ML-r2SCAN gives hexagonal HfZn₆InAu₁₂ (No. 194) a longitudinal wave speed cL of 3.35 km s⁻¹.
ML-r2SCAN gives tetragonal Na₃NiF₅ (No. 140) a m*h,∥c of 10.3 m0.
ML-r2SCAN gives orthorhombic Zr₆Mn₅Si (No. 71) a maximum plasma energy ħω_p of 2.95 eV.
ML-r2SCAN predicts that rhombohedral YFe₁₂C₆ (No. 166) has a saturation magnetization of 1.276 T.